Neural-network predictions for known or invented materials (not first-principles results).

ML-DFT-r2SCAN run on VSb₂ contact to diamond(111) finished: interface energy E_int = 3.47 J m⁻²
ML-r²SCAN with HSE06 band edges run on monoclinic Sr₂YSbO₆ (P2₁/c, #14), N incorporated on the Sb sublattice (remark: further charges may be stable) finished: transition level ε(0/1-) measured from the VBM = 2.73 eV
ML-DFT-r2SCAN run on CaCuAu (P-6m2) finished: ħω_p = 5.81 eV
ML-DFT-r2SCAN run on a-In₀.₈₃La₀.₀₉Ge₀.₀₈O₁.₅₄ (remark: a learned potential made the glass) finished: static relative permittivity = 16.4